# Values estimated by a neural network for possibly hypothetical materials (not first-principles results)

ML-RPBE predicts that the (112) surface of Co6AlSi [P4/mmm] has a RPBE ΔE_ads(*H) of -0.5 eV. ML-r²SCAN with HSE06 band edges gives Ir2Si in contact with diamond(001) (remark: this method failed a lab check) a Schottky barrier Φ_n of 4.7 eV. ML-r²SCAN+rVV10 gives the Bi(0001)/Al-terminated γ-LiAlO2-type LiAlO2(101) interface (remark: this method failed a lab check) a separation work of 0.4 J m-2. an ML model of a dielectric-dependent hybrid + spin-orbit coupling gives the Ba0.5Sr0.5Sn0.5Ti0.5O3/LaAl0.5Sc0.5O3 interface, strained to YAl0.5Sc0.5O3 (001) (remark: this method failed a lab check) a CBO (LaAl0.5Sc0.5O3 − Ba0.5Sr0.5Sn0.5Ti0.5O3) of 1.4 eV.